Within ML-r2SCAN meta-GGA, Ti2HfN3 (space group I4/mmm) is found to have a bulk modulus of 284 GPa.
Sc₂GeTe (space group I-42d, tetragonal) was studied in ML-r2SCAN meta-GGA, where its bulk modulus equals 61 GPa.
Within ML-r2SCAN meta-GGA, RbLiS₂O₇ (space group P-1, triclinic) is found to have a bulk modulus of 21 GPa.
Within ML-r2SCAN+U, V₆Cr₄Pd₂O₉ (space group I4₁/amd, tetragonal) is found to have a bulk modulus of 175 GPa.
Within ML-r2SCAN+rVV10, SrMgSO (space group Pa-3, cubic) is found to have a bulk modulus of 67 GPa.
BeSi₂La₂O₈ (space group I4₁/acd, tetragonal) was studied in ML-r2SCAN meta-GGA, where its bulk modulus equals 143 GPa.
V₃PtO₆ (space group R-3, rhombohedral) was studied in ML-r2SCAN meta-GGA, where its bulk modulus equals 215 GPa.
Ti₅Fe₃B₉Ru₄W₉ (space group P1, triclinic) was studied in ML-r2SCAN meta-GGA, where its bulk modulus equals 290 GPa.
BaInAsO (space group Pmc2₁, orthorhombic) was studied in ML-r2SCAN+rVV10, where its bulk modulus equals 50 GPa.
Ba3NiSb2O9 (space group P63/mmc) was studied in ML-r2SCAN meta-GGA, where its bulk modulus equals 116 GPa.
Li3NbS4 (space group Pmn21) was studied in ML-r2SCAN meta-GGA, where its bulk modulus equals 29 GPa.
Au₇CdAl₂ (space group P2₁, monoclinic) was studied in ML-r2SCAN meta-GGA, where its bulk modulus equals 124 GPa.